Machine-learning estimates, not calculations

wurtzite ZnO (P63mc), nearest-neighbor pair of a vacancy on the O site and substitutional C on the Zn sublattice by ML-predicted HSE06 -> binding energy (positive if they attract) (Fermi level at mid-gap) -0.02 eV
rock-salt MgO, As substituting for O next to the Zn-on-Mg substitution by ML-HSE06 -> binding energy (positive if they attract) (As_O(0) + Zn_Mg(0) → As_O–Zn_Mg(0)) 0.84 eV
rhombohedral LaAlO3 (R-3c), complex of carbon replacing a lanthanum atom and nitrogen in place of one oxygen atom by ML-HSE06 -> energy gain upon C_La(-4) + N_O(-1) → C_La–N_O(-5) 0.09 eV
monoclinic ZrO2, Sr_Zr-Ta_Zr complex by ML-predicted HSE06 -> binding energy with pair and constituents neutral 3.42 eV